Estimated by a model fitted to DFT

At the ML-r²SCAN+rVV10 level, Fm-3m PbS(110) on Fddd Sc2S3(001) shows a work of interfacial separation of 0.78 J m-2.